Crystal; Functional; Remark; Estimated Tauc gap [eV]
amorphous Ti88Ca12 oxynitride with 26% N; ML-r²SCAN with HSE06's shift; "a learned potential made the glass; this method failed a lab check"; 3.28
melt-quenched amorphous Te₀.₇₁Nb₀.₂₉O₂.₁₅; ML-r²SCAN with HSE06's shift; "a learned potential made the glass; this method failed a lab check"; 3.57
melt-quenched amorphous Ta₀.₄₁Ge₀.₂₅Sb₀.₁₈Ga₀.₁₆; ML-r²SCAN with HSE06's shift; "a learned potential made the glass; this method failed a lab check"; 2.04
melt-quenched amorphous Si₀.₈₅Al₀.₁₅O₁.₉₃; ML-r²SCAN with HSE06's shift; "a learned potential made the glass; this method failed a lab check"; 7.19
melt-quenched amorphous silicon zirconium oxynitride (Zr/(Si+Zr) = 0.08, N/(N+O) = 0.33); ML-r²SCAN with HSE06's shift; "a learned potential made the glass; this method failed a lab check"; 4.24
amorphous Al35Zr31In21B13 oxide; ML-r²SCAN with HSE06's shift; "a learned potential made the glass; this method failed a lab check"; 4.73
melt-quenched amorphous Ta₀.₇₈Si₀.₁₃Al₀.₀₉O₂.₃₄; ML-r²SCAN with HSE06's shift; "a learned potential made the glass; this method failed a lab check"; 4.79
amorphous Ge35As22Sr43; ML-r²SCAN with HSE06's shift; "a learned potential made the glass; this method failed a lab check"; 1.61
amorphous Sb56B10S34; ML-r²SCAN with HSE06's shift; "a learned potential made the glass; this method failed a lab check"; 0.56
amorphous Ba63Mo37 oxynitride with 30% N; ML-r²SCAN with HSE06's shift; "a learned potential made the glass; this method failed a lab check"; 3.63
melt-quenched amorphous As₀.₄₁Ge₀.₃₂S₀.₂₇; ML-r²SCAN with HSE06's shift; "a learned potential made the glass; this method failed a lab check"; 0.87
melt-quenched amorphous Ta₀.₆₃Hf₀.₂₄Si₀.₁₃O₂.₃₁; ML-r²SCAN with HSE06's shift; "a learned potential made the glass; this method failed a lab check"; 4.84